Estimates, from a fitted model

Table. ML-estimated thermal conductivity κ [W/(m K)].
Rb6MgSb12Te9Se13: 0.487
Zn0.94Be0.06Se: 6.9
V0.97Sb1.96Pt0.04: 3.38
LiAlS2: 10.4
KSrH2AsO5: 1.32
ZnNiBi: 40.4
TaBr4: 1.07
Gd0.98Sc0.02VO4: 8.0